Estimated by a model fitted to DFT

orthorhombic ScGe2(010)/cubic NbC(100) by surrogate r²SCAN+rVV10 -> ideal work of separation 1.89 J m⁻²
bct In(101)/orthorhombic Ir2Si(100) by surrogate r²SCAN+rVV10 -> ideal work of separation 3.26 J m⁻²
I4/mmm In(001) on Fm-3m RbF(100) by surrogate r²SCAN+rVV10 (remark: this method failed a lab check: work of separation) -> ideal work of separation 0.31 J m⁻²
I4/mmm Pt2Si(101) on P4/mmm MnPd(001) by surrogate r²SCAN+rVV10 -> ideal work of separation 3.49 J m⁻²